# Machine-learning estimates (not simulated directly)

## Tl2MgHfO4 in I-4
ML-PBE0 results
static dielectric constant ε0: 17.4

## monoclinic TiS3(001) on a cubic Ge(100) substrate
ML-r2SCAN+rVV10 with HSE06 band edges results
ΔEv (TiS3 relative to Ge): -0.57 eV